Estimated by a model fitted to DFT

Crystal, Theory, Work of separation [J/m²]
Fm-3m ZrN(100) on P4/nmm TaMoN(001), surrogate r2SCAN+rVV10, 1.57
fcc platinum(100)/hexagonal tantalum disulfide (0001) junction, surrogate r2SCAN+rVV10, 2.09